Properties predicted by machine learning for materials that may not exist (not calculations):

[ML-r2SCAN+rVV10] orthorhombic Sn2BiO4 (Pbam, no. 55), (0 1 1) surface: WF = 4.19 eV
[ML-r2SCAN+rVV10] triclinic MgAu2S2 (P-1, no. 2): predicted E_gap = 1.31 eV
[ML-r2SCAN] rhombohedral AgRuCl6 (R-3, no. 148): predicted E_gap = 0.22 eV
[ML-r2SCAN] Sr8Cr7WO32 (P1): predicted E_gap = 3.11 eV
[ML-r2SCAN+rVV10 with HSE06 band edges] Cu2CoSiS4 (Pmn21), Si on S's site, in the growth that favours it most (remark: further charges may be stable): defect formation energy with E_F halfway between the VBM and CBM = 2.86 eV
[ML-r2SCAN] triclinic SnC2NH8I3 (P1, no. 1), (1 0 -1) surface: surface energy per unit area = 0.03 J m-2
[ML-r2SCAN with HSE06's shift] a-Si0.62Ba0.27Al0.11O0.59N0.72 (remark: a learned potential made the glass; this method failed a lab check): predicted Tauc bandgap E_g = 4.27 eV
[ML-r2SCAN+rVV10 with HSE06 band edges] Ag3Sn(001)/SnO2(110) interface, lattice match 3 (remark: this method failed a lab check): electron Schottky barrier = -0.28 eV